Estimates for ideal, clean interfaces

surrogate r2SCAN+rVV10 predicts that Mn3Ga (001) [I4/mmm] deposited on TiW (110) [Fd-3m] [bcc (110)] has a work of separation of 4.1 J m-2. surrogate r2SCAN+rVV10 predicts that ZnSiAs2 (110) [I-42d] deposited on Zn2V2O7 (021) [C2/m] has a work of separation of 0.9 J m-2. surrogate r2SCAN+rVV10 predicts that Fe4N (110) [Pm-3m] deposited on Si3N4 (10-10) [P31c] (remark: this method failed a lab check: work of separation) has a work of separation of 3.2 J m-2. surrogate r2SCAN+rVV10 predicts that Pb (001) on S-terminated Ti2SC (0001) (211 MAX structure) (remark: this method has passed no lab check, and failed one on pairs that react) has a work of separation of 1 J m-2. surrogate r2SCAN+rVV10 predicts that ZrB12 (111) [Fm-3m] deposited on CuAu (110) [P4/mmm] has a work of separation of 3.3 J m-2. surrogate r2SCAN+rVV10 predicts that TiAl (101) [P4/mmm] deposited on Cu3Al (001) [Pmmn] has a work of separation of 3.4 J m-2. surrogate r2SCAN+rVV10 predicts that FeP2 (010) [Pnnm] deposited on Al2O3 (01-12) [R-3c] has a work of separation of 0.9 J m-2. surrogate r2SCAN+rVV10 gives Ag (100) [Fm-3m] deposited on MgTe2 (100) [Pa-3] (remark: this method failed a lab check: work of separation) a work of separation of 0.8 J m-2. surrogate r2SCAN+rVV10 predicts that P4/mmm PdHg(110) on P-6m2 WC(11-20) has a work of separation of 2.6 J m-2. surrogate r2SCAN+rVV10 predicts that Hf3Ge (100) [P42/n] deposited on BeTe (100) [F-43m] (remark: this method failed a lab check: work of separation) has a work of separation of 2.2 J m-2. surrogate r2SCAN+rVV10 gives Cu (110) [Fm-3m] deposited on ErAuSn (110) [F-43m] (remark: this method failed a lab check: work of separation) a work of separation of 2.6 J m-2. surrogate r2SCAN+rVV10 gives CaCl2 (010) [Pnnm] deposited on Cu2CdGeSe4 (001) [I-42m] a work of separation of 0.3 J m-2. surrogate r2SCAN+rVV10 gives Ni3N (0001) [P6322] deposited on Ba3SnO (111) [Pm-3m] a work of separation of 2.7 J m-2. surrogate r2SCAN+rVV10 gives Ag3PO4 (110) [P-43n] deposited on Cu2ZnSiTe4 (110) [I-42m] a work of separation of 0.9 J m-2. surrogate r2SCAN+rVV10 predicts that Cr (111) [Im-3m] deposited on Pt (111) [Fm-3m] has a work of separation of 5.3 J m-2. surrogate r2SCAN+rVV10 gives NiTe2 (0001) [P-3m1] deposited on Na3As (10-10) [P63/mmc] (remark: this method failed a lab check: work of separation) a work of separation of 0.5 J m-2.